Machine-learning estimates for materials that may not exist (not first-principles results)

copper(II) orthovanadate (Cu₃V₂O₈) (space group P1̄) by ML-r2SCAN+U -> vt 2.77 km s⁻¹
Rh(001)/WO₂(111) by ML-r2SCAN+rVV10 -> vertical distance across the interface 1.73 angstrom
La2 Se4 Sn1 (space group Pnma) by ML-r2SCAN with spin–orbit coupling -> spin-splitting parameter α of the valence band 0.0000 eV Å
Rb4 S10 U3 (space group I4/mmm) by ML-r2SCAN+rVV10 -> density of electronic states at εF 0.401 per eV per atom
glassy In₀.₂₈Te₀.₇₂ by ML-r2SCAN+rVV10 (remark: a learned potential made the glass) -> average nearest-neighbor bond length 2.855 angstrom
Ca2 O6 S6 Sr4 Zr3 (space group R3) by ML-DFT (r2SCAN) -> effective mass of electrons in the (001) plane 1.14 m0
WPd5Au4 (space group P4/mmm) by ML-DFT (r2SCAN) -> Poisson's ratio 0.373
As6 O1 Pr12 Se2 Te3 (space group C2/m) by ML-r2SCAN+rVV10 -> average volume per atom 28.1 Å^3/atom
Al3 Ga2 Lu1 Mg4 O15 Zn2 (space group Pbam) by ML-DFT (r2SCAN) -> energy of the next conduction band above the lowest one 0.85 eV
Mn1 O48 Sr7 Te16 (space group C2/m) by ML-r2SCAN+U -> magnetic energy difference ΔE = E_other − EFM (lowest-energy other order) 1 meV per magnetic atom
Al2 La2 Ra1 Sr3 (space group P4/mmm) by ML-DFT (r2SCAN) -> reflectance (λ = 550 nm) 55.8 %
K2 S6 Sc2 Sn1 (space group C2/m) by ML-r2SCAN+rVV10 -> phonon zero-point energy EZP 36.9 meV/atom